{"formula": "InP(001) covered by RhSn₂", "xc": "ML-DFT (r2SCAN)", "specific interface energy γi [J/m2]": 0.84}
{"formula": "6H-SiC(0001) covered by Cr₂AlC", "xc": "ML-DFT (r2SCAN)", "specific interface energy γi [J/m2]": 1.63}
{"formula": "BeTe(110) covered by ScGe", "xc": "ML-DFT (r2SCAN)", "specific interface energy γi [J/m2]": -0.14}
{"formula": "CdZnTe₂(110) covered by PtGe", "xc": "ML-DFT (r2SCAN)", "specific interface energy γi [J/m2]": 0.81}
{"formula": "AlGaN₂(0001) covered by TiSe", "xc": "ML-DFT (r2SCAN)", "specific interface energy γi [J/m2]": 0.07}
{"formula": "InP(001) covered by ScGe", "xc": "ML-DFT (r2SCAN)", "specific interface energy γi [J/m2]": -0.31}
{"formula": "diamond(001) covered by Ta₅Si₃", "xc": "ML-DFT (r2SCAN)", "specific interface energy γi [J/m2]": 4.32}
{"formula": "AuGa2 on ZnS(001)", "xc": "ML-DFT (r2SCAN)", "specific interface energy γi [J/m2]": 0.66}